Estimates, from a fitted model

Columns: ML-estimated band gap [eV]; ML-estimated electronic dielectric constant; ML-estimated hardness [HV]; ML-estimated temperature of fusion [K]
GdAgTe$_{2}$ (#4) is 1.08 10.2 133 1357
Fe(OCS)2 is 2.77 4.23 272 769
Li$_{4}$MgGe$_{2}$Se$_{6}$ is 2.44 5.6 271 999
Dy$_{1.45}$Y$_{0.55}$Ti$_{2}$O$_{7}$ is 3.59 5.0 1158 2068
Sc$_{2}$Te$_{2.7}$S$_{0.3}$ is 0.61 10.7 239 1630
Ag$_{0.1}$Pb$_{0.9}$Se is 0.39 18.6 70 1127
H$_{0.4}$Zn$_{0.6}$Ge$_{1.8}$In$_{0.2}$N$_{3}$ is 3.11 4.62 1261 1529
Cs8KTb2BiCl18 is 4.21 2.76 71 958
LiGaCo$_{2}$O$_{5}$ is 1.63 4.83 820 1617
SrCH$_{2}$SeFO$_{3}$ is 4.34 3.01 161 717
IK$_{5}$O$_{6}$ is 3.13 2.68 157 1141
AgGa(MoO$_{4}$)$_{2}$ is 2.96 4.22 546 1120
Ga$_{1.98}$Pb$_{0.02}$O$_{3}$ is 4.85 3.62 1351 1975
Sr$_{6}$O$_{5}$S is 4.37 3.68 392 2370
CrNd$_{2}$I$_{2}$O$_{11}$ is 2.80 4.04 335 1207
EuAl3(LaO3)4 is 3.44 4.22 1088 2223
NaW$_{3}$O$_{9}$ is 3.19 4.77 749 1468
Ba0.99In0.01S is 3.78 4.36 183 2294
Ba$_{3}$H$_{12}$Ru$_{2}$ is 2.57 3.95 249 1079
CeK0.06P2S7Tl1.94 is 2.37 5.2 148 1084
TlSe$_{0.9}$S$_{0.1}$ is 0.86 10.5 60 771
P$_{0.14}$N$_{0.86}$ (#64) is 4.42 2.86 205 290
RbBi$_{0.96}$B$_{0.04}$S$_{2}$ is 1.35 6.8 95 1025
Mn$_{3}$Ga$_{4}$S$_{10}$ is 2.75 5.9 330 1323